At the ML-r2SCAN+D3 level, amorphous Te-Si-As (29 at.% Si and 12 at.% As, balance Te) (remark: a learned potential made the glass) shows a form. energy of 0.04 eV/atom.

At the ML-r2SCAN+D3 level, amorphous Se-S-Sb-Ge (17 at.% S, 8 at.% Sb and 4 at.% Ge, balance Se) (remark: a learned potential made the glass) shows a form. energy of 0.02 eV/atom.

According to ML-r2SCAN+D3, amorphous As-Te-Ga-Si (36 at.% Te, 7 at.% Ga and 6 at.% Si, balance As) (remark: a learned potential made the glass) has a form. energy of 0.03 eV/atom.

At the ML-r2SCAN level, amorphous magnesium silicon aluminum scandium oxide (Mg0.65Si0.2Al0.09Sc0.06O1.275) (remark: a learned potential made the glass) shows a form. energy of -2.97 eV/atom.

According to ML-r2SCAN+D3, amorphous Se-Ge (31 at.% Ge, balance Se) (remark: a learned potential made the glass) has a form. energy of -0.16 eV/atom.

According to ML-r2SCAN, amorphous As88Y7Ti5 oxide (remark: a learned potential made the glass) has a form. energy of -1.97 eV/atom.

According to ML-r2SCAN+D3, amorphous Sb17Ga21Se62 (remark: a learned potential made the glass) has a form. energy of -0.40 eV/atom.

According to ML-r2SCAN, amorphous silicon magnesium oxide (Si0.64Mg0.36O1.64) (remark: a learned potential made the glass) has a form. energy of -2.91 eV/atom.

At the ML-r2SCAN level, amorphous Ti47Se42Al11 oxide (remark: a learned potential made the glass) shows a form. energy of -2.30 eV/atom.

At the ML-r2SCAN level, amorphous Ge21.8Al13.3Sc5.3O35.8N23.8 (remark: a learned potential made the glass) shows a form. energy of -1.92 eV/atom.

According to ML-r2SCAN+D3, amorphous Te-As-Si (24 at.% As and 3 at.% Si, balance Te) (remark: a learned potential made the glass) has a form. energy of 0.12 eV/atom.

According to ML-r2SCAN+D3, amorphous Se-As-Ge (32 at.% As and 12 at.% Ge, balance Se) (remark: a learned potential made the glass) has a form. energy of -0.07 eV/atom.

At the ML-r2SCAN+D3 level, amorphous S-Ge-Se (18 at.% Ge and 8 at.% Se, balance S) (remark: a learned potential made the glass) shows a form. energy of -0.10 eV/atom.

At the ML-r2SCAN+D3 level, amorphous Ge-Te-Si-Se (31 at.% Te, 19 at.% Si and 15 at.% Se, balance Ge) (remark: a learned potential made the glass) shows a form. energy of 0.02 eV/atom.

At the ML-r2SCAN level, amorphous As91Ta7Al2 oxynitride with 20% N (remark: a learned potential made the glass) shows a form. energy of -1.62 eV/atom.

According to ML-r2SCAN, amorphous Si29.4Mg6.9O59.9N3.8 (remark: a learned potential made the glass) has a form. energy of -2.77 eV/atom.

At the ML-r2SCAN level, amorphous Si96Ta4 oxide (remark: a learned potential made the glass) shows a form. energy of -2.92 eV/atom.

According to ML-r2SCAN+D3, amorphous S-As-Ga (22 at.% As and 11 at.% Ga, balance S) (remark: a learned potential made the glass) has a form. energy of -0.17 eV/atom.

According to ML-r2SCAN+D3, amorphous Te-Sb-Se (24 at.% Sb and 12 at.% Se, balance Te) (remark: a learned potential made the glass) has a form. energy of 0.01 eV/atom.

According to ML-r2SCAN, amorphous As43La38Sr19 oxide (remark: a learned potential made the glass) has a form. energy of -2.88 eV/atom.

According to ML-r2SCAN, amorphous S84Ta11Sc5 oxide (remark: a learned potential made the glass) has a form. energy of -2.17 eV/atom.

At the ML-r2SCAN+D3 level, amorphous Se-Ga-Te-Ge-As (22 at.% Ga, 22 at.% Te, 14 at.% Ge and 10 at.% As, balance Se) (remark: a learned potential made the glass) shows a form. energy of -0.25 eV/atom.

According to ML-r2SCAN, amorphous Si21.1Y18.7O39.7N20.4 (remark: a learned potential made the glass) has a form. energy of -2.67 eV/atom.

According to ML-r2SCAN+D3, amorphous Ge11As10Te40Se39 (remark: a learned potential made the glass) has a form. energy of 0.01 eV/atom.